Output of a DFT surrogate for materials that may not exist (not simulated directly).

[ML-hybrid DFT (HSE06)] BiAuTe₂ (Pbcm, #57), (110) surface plane, from the bulk band edges: ionization potential (IP) = 5.18 eV